Estimated by a model fitted to DFT

tetragonal Nb$_4$N$_5$(100) on tetragonal Zr$_2$Si(101) was studied in ML-estimated r²SCAN+rVV10, where its work of separation per unit area equals 3.19 J m-2.

Within ML-estimated r²SCAN+rVV10, R-3m Pt3Te4(0001) on P4/nmm LaOCl(001) (remark: this method failed a lab check: work of separation) is found to have a work of separation per unit area of 0.23 J m-2.

B2 TbZn(100) on hexagonal Nb$_5$N$_6$(10$\bar{1}$0) was studied in ML-estimated r²SCAN+rVV10, where its work of separation per unit area equals 4.16 J m-2.

Within ML-estimated r²SCAN+rVV10, Pnnm CrB4(100) on Fm-3m MnO(100) (remark: this method failed a lab check: work of separation) is found to have a work of separation per unit area of 2.28 J m-2.

Within ML-estimated r²SCAN+rVV10, rutile-type IrO$_2$(101) on NaCl-type HgPo(100) is found to have a work of separation per unit area of 1.17 J m-2.

Within ML-estimated r²SCAN+rVV10, orthorhombic Ca$_3$VN$_3$(010) on trigonal SrGeTeO$_6$(0001) is found to have a work of separation per unit area of 1.48 J m-2.

delafossite PtCoO$_2$(01$\bar{1}$2) on hexagonal BaAgSb(0001) was studied in ML-estimated r²SCAN+rVV10 (remark: this method failed a lab check: work of separation), where its work of separation per unit area equals 0.84 J m-2.

Within ML-estimated r²SCAN+rVV10, β-DyH$_2$(111) on hexagonal GaN(0001)A (remark: this method failed a lab check: work of separation) is found to have a work of separation per unit area of 2.76 J m-2.

Within ML-estimated r²SCAN+rVV10, AlB2-type ThNi$_2$(10$\bar{1}$1) on trigonal TiSe$_2$(0001) is found to have a work of separation per unit area of 1.65 J m-2.

Fm-3m LaMg3(110) on P63/mmc LiO(11-20) was studied in ML-estimated r²SCAN+rVV10 (remark: this method failed a lab check: work of separation), where its work of separation per unit area equals 7.11 J m-2.

inverse perovskite Ti$_3$AlN(110) on rhombohedral KSmS$_2$(10$\bar{1}$4) was studied in ML-estimated r²SCAN+rVV10 (remark: this method failed a lab check: work of separation), where its work of separation per unit area equals 1.79 J m-2.

cotunnite-type BaH$_2$(001) on cubic GeTe(100) was studied in ML-estimated r²SCAN+rVV10, where its work of separation per unit area equals 0.63 J m-2.

Fm-3m Pd(100) on I4/mcm Ta2B(001) was studied in ML-estimated r²SCAN+rVV10, where its work of separation per unit area equals 5.46 J m-2.

hexagonal YSi$_2$(10$\bar{1}$1) on tetragonal TmOI(001) was studied in ML-estimated r²SCAN+rVV10 (remark: this method failed a lab check: work of separation), where its work of separation per unit area equals 0.34 J m-2.

Within ML-estimated r²SCAN+rVV10, tetragonal TiAl(110) on 4H-CdBr$_2$(0001) (remark: this method failed a lab check: work of separation) is found to have a work of separation per unit area of 0.32 J m-2.

Within ML-estimated r²SCAN+rVV10, orthorhombic CaSnO$_3$(010) on tetragonal AgAuF$_4$(100) is found to have a work of separation per unit area of 1.19 J m-2.

Within ML-estimated r²SCAN+rVV10, Pm-3m TbHg(100) on R-3 NiTiO3(0001) (remark: this method failed a lab check: work of separation) is found to have a work of separation per unit area of 3.42 J m-2.

Within ML-estimated r²SCAN+rVV10, trigonal TiSe$_2$(0001) on rhombohedral CaSnF$_6$(01$\bar{1}$2) (remark: this method failed a lab check: work of separation) is found to have a work of separation per unit area of 0.12 J m-2.

Within ML-estimated r²SCAN+rVV10, orthorhombic Ti$_6$Ge$_5$(010) on tetragonal TiGa$_3$(112) is found to have a work of separation per unit area of 2.7 J m-2.

Within ML-estimated r²SCAN+rVV10, trigonal CaZn$_2$P$_2$(10$\bar{1}$1) on trigonal Ce$_2$N$_2$Se(01$\bar{1}$1) is found to have a work of separation per unit area of 1.48 J m-2.

Within ML-estimated r²SCAN+rVV10, I4/m Hf5Te4(100) on P63mc AlN(11-20) (remark: this method failed a lab check: work of separation) is found to have a work of separation per unit area of 0.81 J m-2.

cubic YPd$_3$(100) on cubic SrPd$_2$(100) was studied in ML-estimated r²SCAN+rVV10, where its work of separation per unit area equals 2.84 J m-2.

Within ML-estimated r²SCAN+rVV10, rhombohedral NaTmS$_2$(10$\bar{1}$4) on cubic AlP(110) is found to have a work of separation per unit area of 0.86 J m-2.

Within ML-estimated r²SCAN+rVV10, a Nb(110)/SiO$_2$(0001) (quartz type) stack (remark: this method failed a lab check: a work of adhesion's change between two substrates) is found to have an interface separation energy of 0.31 J m-2.

Within ML-estimated r²SCAN+rVV10, cubic SrPd$_2$(111) on antifluorite Rh$_2$P(110) is found to have a work of separation per unit area of 2.21 J m-2.

Within ML-estimated r²SCAN+rVV10, Fd-3m Ge(111) on R-3m UO2F2(0001) is found to have a work of separation per unit area of 0.96 J m-2.

monoclinic TaSb$_2$(001) on tetragonal Y$_2$BiO$_2$(103) was studied in ML-estimated r²SCAN+rVV10, where its work of separation per unit area equals 1.63 J m-2.

α-Ge$_3$N$_4$(10$\bar{1}$0) on tetragonal AgLaOS(102) was studied in ML-estimated r²SCAN+rVV10, where its work of separation per unit area equals 1.32 J m-2.

B3 AlSb(100) on cubic CdS(100) was studied in ML-estimated r²SCAN+rVV10, where its work of separation per unit area equals 2.26 J m-2.

Fm-3m PbS(110) on F-43m BeS(110) was studied in ML-estimated r²SCAN+rVV10, where its work of separation per unit area equals 0.37 J m-2.

P4/mbm YB4(001) on P42/mnm TaO2(110) was studied in ML-estimated r²SCAN+rVV10, where its work of separation per unit area equals 2.08 J m-2.

Within ML-estimated r²SCAN+rVV10, body-centered cubic Li(110) on high-temperature hexagonal BaAl$_2$O$_4$(10$\bar{1}$0) (remark: this method failed a lab check: work of separation) is found to have a work of separation per unit area of 1.76 J m-2.